Machine-learning estimates for possibly hypothetical materials (not simulated directly).

[an ML model of a dielectric-dependent hybrid with spin–orbit coupling] NaSbO3/LaScO3 on a (001) SrTiO3 substrate (remark: this method failed a lab check): electron barrier from NaSbO3 into LaScO3 = 3.70 eV
[an ML model of a dielectric-dependent hybrid with spin–orbit coupling] AgNbO3/KTaO3 on Y0.5Bi0.5ScO3(001) (remark: this method failed a lab check): electron barrier from AgNbO3 into KTaO3 = 0.65 eV
[an ML model of a dielectric-dependent hybrid with spin–orbit coupling] Y0.5Bi0.5LuO3/SrHf0.75Ti0.25O3 on Sr0.5Pb0.5ZrO3(001) (remark: this method failed a lab check): electron barrier from Y0.5Bi0.5LuO3 into SrHf0.75Ti0.25O3 = -0.59 eV
[an ML model of a dielectric-dependent hybrid with spin–orbit coupling] LaScO3/Ca0.5Pb0.5SnO3 on Ba0.5Pb0.5SnO3(001) (remark: this method failed a lab check): electron barrier from LaScO3 into Ca0.5Pb0.5SnO3 = -2.33 eV
[an ML model of a dielectric-dependent hybrid with spin–orbit coupling] SrxCa1−xZrO3 (x = 0.5)/KNbO3 on a (001) Ba0.5Ca0.5HfO3 substrate (remark: this method failed a lab check): electron barrier from Sr0.5Ca0.5ZrO3 into KNbO3 = -2.53 eV
[an ML model of a dielectric-dependent hybrid with spin–orbit coupling] KTaO3/NaNbO3 on a (001) PbTiO3 substrate (remark: this method failed a lab check): electron barrier from KTaO3 into NaNbO3 = -0.33 eV
[an ML model of a dielectric-dependent hybrid with spin–orbit coupling] SrxPb1−xSnO3 (x = 0.5)/Ba0.5Sr0.5Hf0.75Ti0.25O3 on a (001) KTaO3 substrate (remark: this method failed a lab check): electron barrier from Sr0.5Pb0.5SnO3 into Ba0.5Sr0.5Hf0.75Ti0.25O3 = 0.50 eV
[an ML model of a dielectric-dependent hybrid with spin–orbit coupling] SrZrxGe1−xO3 (x = 0.25)/CaGeO3 on a (001) Sr0.5Pb0.5TiO3 substrate (remark: this method failed a lab check): electron barrier from SrZr0.25Ge0.75O3 into CaGeO3 = -1.05 eV
[an ML model of a dielectric-dependent hybrid with spin–orbit coupling] β-Al0.25In0.25Ga1.5O3/β-(AlxGa1−x)2O3 (x = 0.25) on a (−201) β-Al0.25Ga1.75O3 substrate (remark: this method failed a lab check): electron barrier from β-Al0.25In0.25Ga1.5O3 into β-Al0.5Ga1.5O3 = 0.26 eV
[an ML model of a dielectric-dependent hybrid with spin–orbit coupling] LaAlxY1−xO3 (x = 0.25)/CaxPb1−xSnO3 (x = 0.5) on a (001) BaSnO3 substrate (remark: this method failed a lab check): electron barrier from LaAl0.25Y0.75O3 into Ca0.5Pb0.5SnO3 = -2.99 eV
[an ML model of a dielectric-dependent hybrid with spin–orbit coupling] β-Al0.75In0.5Ga0.75O3/β-In0.5Ga1.5O3 on β-Al1.25Ga0.75O3(010) (remark: this method failed a lab check): electron barrier from β-Al0.75In0.5Ga0.75O3 into β-In0.5Ga1.5O3 = -0.46 eV
[an ML model of a dielectric-dependent hybrid with spin–orbit coupling] β-AlInxGa1−xO3 (x = 0.5)/β-AlGaO3 on a (001) β-Al0.5In0.5GaO3 substrate (remark: this method failed a lab check): electron barrier from β-AlIn0.5Ga0.5O3 into β-AlGaO3 = 0.58 eV
[an ML model of a dielectric-dependent hybrid with spin–orbit coupling] β-(AlxIn1−x)2O3 (x = 0.75)/β-Sc0.5In0.25Lu1.25O3 on a (−201) β-Ga2O3 substrate (remark: this method failed a lab check): electron barrier from β-Al1.5In0.5O3 into β-Sc0.5In0.25Lu1.25O3 = 0.61 eV
[an ML model of a dielectric-dependent hybrid with spin–orbit coupling] PbSnxTi1−xO3 (x = 0.5)/BaxPb1−xSnO3 (x = 0.5) on a (001) CaZrO3 substrate (remark: this method failed a lab check): electron barrier from PbSn0.5Ti0.5O3 into Ba0.5Pb0.5SnO3 = -0.74 eV
[an ML model of a dielectric-dependent hybrid with spin–orbit coupling] β-Ga2O3/β-AlxIn1−xGaO3 (x = 0.5) on a (001) β-Al0.25Ga1.75O3 substrate (remark: this method failed a lab check): electron barrier from β-Ga2O3 into β-Al0.5In0.5GaO3 = -0.07 eV
[an ML model of a dielectric-dependent hybrid with spin–orbit coupling] LaAlxSc1−xO3 (x = 0.5)/K0.5Ag0.5Ta0.75Nb0.25O3 on a (001) KTaO3 substrate (remark: this method failed a lab check): electron barrier from LaAl0.5Sc0.5O3 into K0.5Ag0.5Ta0.75Nb0.25O3 = -2.79 eV
[an ML model of a dielectric-dependent hybrid with spin–orbit coupling] LaAlxY1−xO3 (x = 0.5)/PbZrxTi1−xO3 (x = 0.5) on a (001) SrSnO3 substrate (remark: this method failed a lab check): electron barrier from LaAl0.5Y0.5O3 into PbZr0.5Ti0.5O3 = -2.54 eV
[an ML model of a dielectric-dependent hybrid with spin–orbit coupling] PbSnO3/LaScO3 on SrTiO3(001) (remark: this method failed a lab check): electron barrier from PbSnO3 into LaScO3 = 2.56 eV
[an ML model of a dielectric-dependent hybrid with spin–orbit coupling] PbHfO3/BaHf0.5Sn0.5O3 on BiScO3(001) (remark: this method failed a lab check): electron barrier from PbHfO3 into BaHf0.5Sn0.5O3 = 2.12 eV
[an ML model of a dielectric-dependent hybrid with spin–orbit coupling] KxNa1−xSbO3 (x = 0.5)/BaSnO3 on a (001) PrScO3 substrate (remark: this method failed a lab check): electron barrier from K0.5Na0.5SbO3 into BaSnO3 = 1.52 eV
[an ML model of a dielectric-dependent hybrid with spin–orbit coupling] SrHfO3/BaSnxTi1−xO3 (x = 0.25) on a (001) PbHfO3 substrate (remark: this method failed a lab check): electron barrier from SrHfO3 into BaSn0.25Ti0.75O3 = -2.47 eV
[an ML model of a dielectric-dependent hybrid with spin–orbit coupling] KTaxNb1−xO3 (x = 0.5)/SrZrxTi1−xO3 (x = 0.75) on a (001) PbZr0.75Ti0.25O3 substrate (remark: this method failed a lab check): electron barrier from KTa0.5Nb0.5O3 into SrZr0.75Ti0.25O3 = 1.18 eV
[an ML model of a dielectric-dependent hybrid with spin–orbit coupling] PbTiO3/Ba0.5Sr0.5Hf0.25Sn0.75O3 on a (001) BiScO3 substrate (remark: this method failed a lab check): electron barrier from PbTiO3 into Ba0.5Sr0.5Hf0.25Sn0.75O3 = 1.10 eV
[an ML model of a dielectric-dependent hybrid with spin–orbit coupling] SrSnO3/BaxPb1−xTiO3 (x = 0.5) on a (001) LaScO3 substrate (remark: this method failed a lab check): electron barrier from SrSnO3 into Ba0.5Pb0.5TiO3 = -0.28 eV